Values estimated by a neural network for possibly hypothetical materials (not first-principles results)

Crystal & Space group & Case & Functional & Result \\
\hline
trigonal SrCa₃Pb₃O₁₀ & P3m1 & - & ML-DFT (r2SCAN) & average lattice thermal conductivity κL at 300 K without isotope scattering (Boltzmann transport equation, r2SCAN) 3.2 W/m·K \\
orthorhombic LuO(NO₃) & Aem2 & - & ML-r2SCAN+rVV10 & average lattice thermal conductivity κL at 300 K without isotope scattering (Boltzmann transport equation, r2SCAN) 2.00 W/m·K \\
CdSiAsP & Cc & temperature: 300 & ML-DFT (r2SCAN) & average lattice thermal conductivity κL at 300 K without isotope scattering (Boltzmann transport equation, r2SCAN) 10.0 W/m·K \\
hexagonal Sc₂ZrO₅ & P6₃/mmc & - & ML-DFT (r2SCAN) & average lattice thermal conductivity κL at 300 K without isotope scattering (Boltzmann transport equation, r2SCAN) 8.5 W/m·K \\
monoclinic Rb₂KUTe₄ & P2/m & temperature: 300 & ML-r2SCAN+rVV10 & average lattice thermal conductivity κL at 300 K without isotope scattering (Boltzmann transport equation, r2SCAN) 0.95 W/m·K \\
Ba2GeSe3F2 & Pnma & - & ML-DFT (r2SCAN) & average lattice thermal conductivity κL at 300 K without isotope scattering (Boltzmann transport equation, r2SCAN) 1.75 W/m·K \\
tetragonal Cs₆ZnHg₂Br₁₂ & P4₂/mmc & at 300 kelvin & ML-r2SCAN+rVV10 & lattice thermal conductivity κl in the absence of isotopic disorder 0.275 W/m·K \\
cubic Mn₄Nb₆ON₁₂ & I4̄3m & at 300 kelvin & ML-DFT (r2SCAN) & lattice thermal conductivity κl in the absence of isotopic disorder 15.2 W/m·K \\
Ge10Te3 & Im-3 & at 300 K & ML-DFT (r2SCAN) & lattice thermal conductivity κl in the absence of isotopic disorder 4.0 W/m·K \\
K2Se & P31 & at 300 K & ML-DFT (r2SCAN) & lattice thermal conductivity κl in the absence of isotopic disorder 1.23 W/m·K \\
tetragonal ordered K₀.₅Na₀.₅Si & I4₁/acd & temperature: 300 & ML-DFT (r2SCAN) & average lattice thermal conductivity κL at 300 K without isotope scattering (Boltzmann transport equation, r2SCAN) 0.60 W/m·K \\
NaGaSi3O8 & P-1 & at 300 K & ML-DFT (r2SCAN) & lattice thermal conductivity κl in the absence of isotopic disorder 1.98 W/m·K \\